Surrogate-model predictions

ML-r2SCAN+rVV10 predicts that WC(10-11)/GaAs(110) (remark: this method failed a lab check: work of separation) has a work of separation of 2.26 J m⁻².